Approximate values from a learned model (not first-principles results):

With ML-r2SCAN+rVV10 with HSE06 band edges, we obtain for sodium bifluoride (01-12) on InPS4(100) a VBM of the film relative to the substrate of -2.6 eV. Calculations on the (101) surface plane of N2Sr2Zn (I4/mmm, tetragonal) with ML-r²SCAN yield a surface energy σ of 1.0 J m⁻². Calculations on amorphous Ni68La32 oxynitride with 70% N with ML-r2SCAN+rVV10 (remark: a learned potential made the glass) yield a mass density (ρ) of 6.2 g/cc. With ML-r²SCAN, we obtain for Sr5Mg4Zn (P4/mmm) an electrical resistivity at 300 K of 23 μΩ cm. Calculations on the (100) surface plane of CoO5Pm2Sr (P2_1/c, monoclinic) (from the bulk band edges) with ML-r²SCAN (remark: 4f levels left out) yield a VBM depth below vacuum of 3.7 eV. Calculations on Al8Cu2Mn4Tl3Zr (P1, triclinic) with ML-r²SCAN yield a plasma energy of 2.5 eV. With ML-r2SCAN+rVV10, we obtain for Ta26.89Na2.72Si0.6O69.79 glass (remark: a learned potential made the glass) an elastic modulus of 87 GPa. With ML-r2SCAN+rVV10, we obtain for a platinum(100) contact to single-layer MoSi2N4 a work of adhesion W_adh for rigid separation of 0.6 J m⁻². With ML-r2SCAN+rVV10, we obtain for Cmcm InI(010) on Cmc21 SrBi2Ta2O9(100) (remark: this method failed a lab check) an ideal work of separation of 0.5 J m⁻². With ML-r²SCAN, we obtain for Pr2AgSi3 (P6/mmm) a plasma energy of 3.1 eV. Calculations on Sb3SeS6 glass with ML-HSE (remark: a learned potential made the glass) yield an estimated band gap excluding tail states of 1.8 eV. Calculations on Cr2F12Mg3 (P-42_1m, tetragonal) with ML-r²SCAN (remark: without LO-TO splitting) yield a top zone-centre optical mode of 665 cm^-1. Calculations on the (001) surface of CdHAsMnO6 (P21) with ML-r2SCAN+rVV10 yield a surface energy σ of 1.0 J m⁻². With ML-r²SCAN, we obtain for Gd3Y5O12 (R-3) a bulk modulus B of 146 GPa. With ML-r2SCAN+rVV10, we obtain for the (100) surface of Hf2V2O9 (Cmce) a surface energy σ of 0.7 J m⁻². With ML-r²SCAN, we obtain for BeBiVO5 (P-1) a G-modulus of 38 GPa. Calculations on the chlorine interstitial (Cl_i) in CaGeSr (Pnma, orthorhombic) with an ML model of the study of a defect (r2SCAN+rVV10, against HSE06's band edges) (remark: further charges may be stable) yield a defect formation enthalpy at mid-gap EF under the growth conditions most favourable to the defect of 1.7 eV. Calculations on C4H8Mg2O8 (P-1) with ML-r2SCAN+rVV10 yield a hole effective mass of 7 mₑ. Calculations on a magnesium atom occupying a gallium lattice site (Mg_Ga) in ordered Al0.5Ga0.5Tl2BiS6 (P-1, triclinic) with ML-r2SCAN+rVV10 with HSE06 band edges (remark: further charges may be stable) yield a (-/0) charge transition level above the VBM of 0.2 eV. With ML-HSE06+SOC, we obtain for the gallium phosphide–gallium arsenide heterointerface, strained to GaAs (001) (remark: this method failed a lab check) a CBM of the second layer relative to the first layer of 0.0 eV. With ML-r2SCAN with HSE06 band edges, we obtain for an actinium-on-strontium antisite (Ac_Sr) in Ac2O9SrTa2 (Cmc2_1, orthorhombic) (in the growth environment that most promotes this defect) (remark: further charges may be stable) a formation energy ΔEf with the Fermi level at the center of the bandgap of -2.0 eV. With an ML model of a dielectric-dependent hybrid+SOC, we obtain for the sodium niobate–Ba0.5Pb0.5Zr0.75Ge0.25O3 heterointerface, strained to BaHf0.25Ti0.75O3 (001) (remark: this method failed a lab check) a VBM of the first layer relative to the second layer of -0.4 eV. Calculations on the (02-21) surface plane of InS8Sb4 (R-3m, rhombohedral) with an ML model of the study of adsorption in HSE06 (starting from r2SCAN's structures) yield an E_ads of CO (HSE06) of -0.2 eV. With ML-r²SCAN, we obtain for AgLa3Rh (Cmcm, orthorhombic) (remark: without LO-TO splitting) a top zone-centre optical mode of 132 cm^-1.